Ir<sub>6</sub>Pt<sub>2</sub>B<sub>8</sub>I (space group C2/m, monoclinic), (001) surface / ML-BEEF-vdW, on RPBE's structures / adsorption energy ΔE<sub>ads</sub> of CH<sub>3</sub> calculated with the BEEF-vdW functional 0.44 eV
Li6MgBa7O16 (space group P-1), (12-1) surface / ML-r²SCAN / H<sub>2</sub>O adsorption energy (r2SCAN) -0.97 eV